Estimates from a network trained on simulations

- Li₂V₄SiO₁₂ [P-1, no. 2], (1-10) surface plane: ML-r²SCAN+U+rVV10 ionisation energy 6.16 eV
- S₅₃Sb₁₉Te₂₈ glass: ML-r²SCAN with HSE06's shift (remark: a learned potential made the glass; this method failed a lab check) predicted Tauc band gap 0.95 eV
- intermetallic LaY₃ScIn₂ [P4/nmm, no. 129]: ML-r²SCAN ΔE_f -0.40 eV per atom
- Gd₂Ti₂O₅Te₂ [I4/mmm, no. 139]: ML-HSE predicted electronic band gap 0.41 eV
- ScMoO₃ (scandium molybdenum oxide) [R3c, no. 161], (13-41) surface plane: ML-RPBE energy of adsorption of CO (GGA-RPBE) -1.12 eV
- intermetallic TlInGaPb₃ [Pmmn, no. 59]: ML-r²SCAN predicted electronic band gap 0.00 eV
- Cd₂Ga₃AsIr₄Se₂S₉ [P2₁/c, no. 14]: ML-G0W0 with spin-orbit coupling predicted electronic band gap 1.68 eV
- YSiAlOxNy glass (Y:Si:Al = 38:36:26, O:N = 87:13): ML-r²SCAN (remark: a learned potential made the glass) dielectric constant κ (static) 11.2
- HfTi₂C₃ (hafnium titanium carbide) [P-3m1, no. 164], (01-12) surface plane: an ML model of the study of adsorption in HSE06 (starting from r²SCAN's structures) energy of nitrogen adsorption with the Heyd–Scuseria–Ernzerhof (HSE06) functional -0.23 eV
- Bi₈Ni₇S₁₅ (bismuth nickel sulfide) [Pm, no. 6]: ML-r²SCAN ΔE_f -0.38 eV per atom
- a-SnO₁.₇₁N₀.₁₉/Ge₇Sn heterojunction: ML-r²SCAN with hybrid band edges (remark: a learned potential made the glass; this method failed a lab check) conduction band offset (barrier for electrons) -0.16 eV
- CaHfO₃/Ba₀.₅Pb₀.₅Hf₀.₅Ti₀.₅O₃ heterostructure on a (001) CaZrO₃ substrate: an ML model of a dielectric-dependent hybrid + spin-orbit coupling (remark: this method failed a lab check) conduction band offset ΔE_c (positive if lower in CaHfO₃) -2.14 eV
- Sb₃La₃BiSn [Pmm2, no. 25], (201) surface plane: ML-r²SCAN+rVV10 surface energy per unit area 0.84 J m⁻²
- GaTaO₄ (gallium tantalum oxide) [Pbcn, no. 60], point defect Hᵢ: an ML model of the study of a defect (r²SCAN, against HSE06's band edges) (remark: further charges may be stable) formation energy of the defect with the Fermi level at mid-gap, under growth conditions that favour it -0.07 eV
- a-HfSiO₄/largely disordered Os interface, with 2 O/nm² at the interface: ML-r²SCAN (remark: a learned potential made the glass; this method failed a lab check) WF_eff 5.09 eV
- C₀.₅₇N₀.₂₂Si₀.₂₁ glass (density 2.998 g/cm³): ML-r²SCAN+rVV10 (remark: a learned potential made the glass) Young's modulus 339 GPa